These calculated values have been blurred a little, so none is exact

With approximate HSE06, we obtain for the Fᵢ–Ca_{Hf} pair in m-hafnium(IV) oxide (remark: Ca_Hf–F_i can rearrange into a lower defect; F_i can rearrange into a lower defect) a binding energy of the complex ((Ca_{Hf}-Fᵢ)⁻³ formed from Ca_{Hf}⁻² + Fᵢ⁻¹, energy released on pairing) of -0.13 eV.